Neural-network predictions (not first-principles results):

We ran ML-r2SCAN+rVV10 on C34H28F4Pd2N2O8 in P-1 and found that its elastic constant (C66) is 6.1 GPa.

We ran ML-DFT (r2SCAN) on W2Ga5Ir in Amm2 and found that its elastic constant (C66) is 102.8 GPa.

When Co5SeGa4 in P4/mmm is calculated with ML-DFT (r2SCAN), the elastic constant (C66) is 99.8 GPa.

We ran ML-r2SCAN+rVV10 on BaAgInTe3 in P21/m and found that its elastic constant (C66) is 21.1 GPa.

We ran ML-r2SCAN+U on K2Co(SeO4)2·2H2O in P-1 and found that its elastic constant (C66) is 18.8 GPa.

We ran ML-DFT (r2SCAN) on HfTi2Ru3 in P4/mmm and found that its elastic constant (C66) is 90.1 GPa.

When KNbBi2TeO9 in Pnna is calculated with ML-DFT (r2SCAN), the elastic constant (C66) is 43.9 GPa.

We ran ML-DFT (r2SCAN) on Zn2Cu2Ni5Au2 in C2/m and found that its elastic constant (C66) is 80.9 GPa.

We ran ML-DFT (r2SCAN) on Mg6Bi2Sb4Pt9 in C2/m and found that its elastic constant (C66) is 40.9 GPa.

We ran ML-DFT (r2SCAN) on CrPt2 in Immm and found that its elastic constant (C66) is 137.2 GPa.

When GdCo2Sn2 in I4/mmm is calculated with ML-DFT (r2SCAN), the elastic constant (C66) is 44.7 GPa.

When TaV4Ru5 in P4/mmm is calculated with ML-DFT (r2SCAN), the elastic constant (C66) is 92.5 GPa.

We ran ML-DFT (r2SCAN) on CoTiZnIn in C2 and found that its elastic constant (C66) is 62.1 GPa.

We ran ML-DFT (r2SCAN) on B8Nb7O22 in Ccc2 and found that its elastic constant (C66) is 73.0 GPa.

When BaSr2RhF8 in P2/m is calculated with ML-r2SCAN+U, the elastic constant (C66) is 30.3 GPa.

We ran ML-DFT (r2SCAN) on Cs2CO3 in P21/c and found that its elastic constant (C66) is 9.0 GPa.

When KZr2Ni2F15 in C2/m is calculated with ML-r2SCAN+U, the elastic constant (C66) is 22.9 GPa.

When Ba2Rh3Au2 in C2/m is calculated with ML-DFT (r2SCAN), the elastic constant (C66) is 26.9 GPa.

When Al2ZrO5 in Cmcm is calculated with ML-DFT (r2SCAN), the elastic constant (C66) is 75.0 GPa.

When Ni2P in Pnma is calculated with ML-DFT (r2SCAN), the elastic constant (C66) is 60.3 GPa.

When SrCo(AsO4)2 in P-1 is calculated with ML-r2SCAN+U, the elastic constant (C66) is 32.7 GPa.

We ran ML-DFT (r2SCAN) on Mg2P2O7 in P-1 and found that its elastic constant (C66) is 61.8 GPa.

When ordered Sr0.75Ba0.25S in P4/mmm is calculated with ML-r2SCAN+rVV10, the elastic constant (C66) is 46.6 GPa.

We ran ML-DFT (r2SCAN) on Ba2LaO3F in P4/nmm and found that its elastic constant (C66) is 35.4 GPa.

We ran ML-DFT (r2SCAN) on Dy2In2Al in Immm and found that its elastic constant (C66) is 50.9 GPa.

When Sc6TaTiIr8 in Pmmm is calculated with ML-DFT (r2SCAN), the elastic constant (C66) is 87.2 GPa.

When PdTi2Rh4 in I4/mmm is calculated with ML-DFT (r2SCAN), the elastic constant (C66) is 119.9 GPa.

When CsSiTaS5 in P-1 is calculated with ML-r2SCAN+rVV10, the elastic constant (C66) is 11.3 GPa.

We ran ML-DFT (r2SCAN) on CaYPdHf in P4mm and found that its elastic constant (C66) is 32.9 GPa.

When IrPt3Zn4 in P4/mmm is calculated with ML-DFT (r2SCAN), the elastic constant (C66) is 65.0 GPa.

We ran ML-DFT (r2SCAN) on Y5Ga2Sn in I4/mcm and found that its elastic constant (C66) is 33.7 GPa.

We ran ML-DFT (r2SCAN) on Y2SiAuMn4 in Amm2 and found that its elastic constant (C66) is 63.7 GPa.